orthorhombic Bi₃ScO₆(010) surface (Cmc2₁); ML-r²SCAN; estimated energy gap at the surface: 2.77 eV
tetragonal Nb₃O₆(AsO₄) (P4̄m2), (001) surface plane; ML-r2SCAN+rVV10; estimated energy gap at the surface: 2.49 eV
orthorhombic Mg₂BeTe₃(110) surface (Cmc2₁); ML-r2SCAN+rVV10; estimated energy gap at the surface: 2.95 eV
trigonal Mg₂Al₂Se₄S(011̄1) surface (P3m1); ML-r2SCAN+rVV10; estimated energy gap at the surface: 1.52 eV
orthorhombic AgZnAsS₄(100) surface (Pna2₁); ML-r²SCAN; estimated energy gap at the surface: 1.56 eV
hexagonal Cs₃P(101̄1) surface (P6₃/mmc); ML-r2SCAN+rVV10; estimated energy gap at the surface: 0.28 eV
Al(OH)2Cl (P21/m), (100) surface; ML-r2SCAN+rVV10; estimated energy gap at the surface: 5.73 eV
hexagonal Ca₉Tm₂Cr₂As₂S₁₂(101̄0) surface (P6₃22); ML-r2SCAN+rVV10 (remark: 4f levels left out); estimated energy gap at the surface: 0.77 eV
BaTi4(PO4)6 (R-3), (10-14) surface; ML-r²SCAN; estimated energy gap at the surface: 2.61 eV
rhombohedral Mg₃IO₆(112̄0) surface (R3̄); ML-r²SCAN; estimated energy gap at the surface: 1.27 eV
tetragonal BaBi₂MnO₅(101) surface (P4/mbm); ML-r²SCAN; estimated energy gap at the surface: 1.08 eV
cubic gallium antimonide(110) surface (F4̄3m); ML-r2SCAN+rVV10; estimated energy gap at the surface: 0.47 eV